Estimates, from a fitted model

compound | ML-estimated band gap [electron-volts]
Cr(CuSe)3: 0.66
DyBi2S4Cl: 1.4
Ti0.9Co0.1O2: 2.9
Ba4Mg8P15: 1.2
BaGa2(Sb2O7)2: 3.4
InGaB2O6: 5.2
BaGdNiO3: 1.9
CdGa2Se3.94O0.06: 2.4